Crystal  Method  Remark  Result
Ga0.6875In0.3125As/Hg0.375Zn0.125Mg0.5S, strained to InP (001)  ML-HSE06 + spin-orbit coupling  this method failed a lab check  valence band offset of In0.3125Ga0.6875As with respect to Hg0.375Zn0.125Mg0.5S 1.35 eV
Ga0.4375Al0.5625Sb/Al0.75In0.25Sb, strained to InAs (001)  ML-HSE06 + spin-orbit coupling  this method failed a lab check  valence band offset of Al0.5625Ga0.4375Sb with respect to In0.25Al0.75Sb 0.01 eV
ZnSe0.5625S0.4375/ZnSe0.3125S0.6875, strained to GaAs (001)  ML-HSE06 + spin-orbit coupling  this method failed a lab check  valence band offset of ZnS0.4375Se0.5625 with respect to ZnS0.6875Se0.3125 0.08 eV
Mg0.5625Zn0.4375Te/Zn0.3125Cd0.6875Se0.125Te0.875, strained to CdTe (001)  ML-HSE06 + spin-orbit coupling  this method failed a lab check  valence band offset of Zn0.4375Mg0.5625Te with respect to Zn0.3125Cd0.6875Se0.125Te0.875 -0.31 eV